Task: estimate the ML-r2SCAN result for cesium oxide (space group #225).
Answer: zero-point energy 19.9 meV/atom

Task: estimate the ML-r2SCAN result for Er4Rh13C4 (space group #65).
Answer: optical dielectric constant (imaginary part, 633 nm) 24.3

Task: estimate the ML-r2SCAN result for ScMg2Bi (space group P4/mmm).
Answer: L* value 76.4

Q: What does ML-r2SCAN give for CaCoAl4Y2 (space group R-3m)?
A: The ε2^inter(1 eV) is 28.2.

Q: What does ML-r²SCAN+U give for LaTiMnF10 (space group P21)?
A: The valence band DOS mass is 9.6 m_e.

Q: What does ML-r2SCAN give for LiCu2O4 (space group P-1)?
A: The vibrational free energy at 200 K is 62.3 meV/atom.

Q: What does ML-r2SCAN give for La6Ni3Ag (space group P21/m)?
A: The resistivity scaling figure of merit ρλ for the best axis is 27.4 ×10⁻¹⁶ Ω m².

Q: What does ML-r²SCAN+rVV10 with HSE06 band edges give for an Ir dopant on a Sb site (Ir_Sb) in GaAlSb2 (space group #160) (remark: further charges may be stable)?
A: The acceptor level (0/1−) below Ec is 0.71 eV.